Estimated by a model fitted to DFT

With ML-estimated HSE06, we obtain for Y occupying one Hf site as a nearest neighbour of a single Na atom replacing Hf in monoclinic HfO2 (P21/c) a complex binding energy with E_F at the host's own trapped hole's level of 0.5 eV.
Calculations on the La_Mo-Ti_Mo complex in 2H-MoS2 with ML-HSE06 (remark: shallow levels aren't counted) yield a transition level above valence band (0/-1) of 0.26 eV.
Calculations on a complex of C in place of one O atom and Sn at an Al site in α-Al2O3 with ML-HSE06 yield a pair binding energy at total charge 0 of 1.76 eV.
With surrogate HSE06, we obtain for the nearest-neighbour pair of a single N atom replacing S and the Al-on-W substitution in tungstenite (WS2) (P63/mmc) (remark: shallow levels aren't counted) a -1/-2 thermodynamic level (from VBM) of 0.66 eV.
With estimated r2SCAN, we obtain for C_O–V_O pair [+2] in GeO2 (P3121) (α-quartz) a migration barrier of 2.76 eV.
Calculations on La on In's site next to O on In's site in bixbyite In2O3 (Ia-3) with ML-predicted HSE06 yield an energy lowering upon pairing, La_In(0) + O_In(+2) → La_In–O_In(+2) of 0.82 eV.
With estimated HSE06, we obtain for a nearest-neighbor pair of interstitial O and an extra, interstitial Mn atom in diamond (C) an association energy for Mn_i(+1) + O_i(-2) → Mn_i–O_i(-1) of 4.23 eV.
Calculations on Li on Ga's site next to interstitial Ni in hexagonal GaN with estimated HSE06 yield a reaction energy gain for Li_Ga(-2) + Ni_i(0) → Li_Ga–Ni_i(-2) of 0.99 eV.
With ML-predicted HSE06, we obtain for the Ti-on-C substitution adjacent to substitutional Ag on the C site in zinc-blende SiC an energy lowering upon pairing, Ag_C(+1) + Ti_C(+2) → Ag_C–Ti_C(+3) of 0.77 eV.
Calculations on a nearest-neighbor pair of Te replacing an O atom and Ba replacing a Zr atom in monoclinic ZrO2 (P21/c) with estimated HSE06 (remark: shallow levels aren't counted) yield a transition level above valence band (+2/0) of 1.91 eV.
With ML-predicted HSE06, we obtain for the In-on-Al substitution as a nearest neighbour of one H atom in an interstitial position in wurtzite AlN a binding energy (positive if they attract) (between neutral defects) of 0.05 eV.
Calculations on a nearest-neighbor pair of hafnium in place of one zinc atom and an aluminum atom occupying a zinc site in wurtzite ZnO with ML-predicted HSE06 yield a binding energy (positive if they attract) (between neutral defects) of -0.87 eV.
With ML-estimated HSE06, we obtain for As on Mg's site next to Li on Mg's site in rock-salt MgO a binding energy (positive if they attract) (As_Mg(-1) + Li_Mg(-1) → As_Mg–Li_Mg(-2)) of -0.2 eV.
Calculations on a complex of Sr at a Hf site and a Zr_i interstitial in HfZrO4 (Pc) (an ordered alloy) with ML-estimated HSE06 yield a binding energy (positive if they attract) (Sr_Hf(-2) + Zr_i(-2) → Sr_Hf–Zr_i(-4)) of 0.06 eV.
Calculations on a vanadium interstitial defect adjacent to substitutional carbon in diamond cubic Si with estimated DFT-HSE06 yield a binding energy (positive if they attract) (C_Si(0) + vanadium_i(+1) → C_Si–vanadium_i(+1)) of 0.08 eV.
With ML-predicted HSE06, we obtain for the first-neighbour pair formed by one B atom in place of a host N atom and substitutional Ge on the B site in BN (F-43m) a binding energy of the neutral pair of 4.89 eV.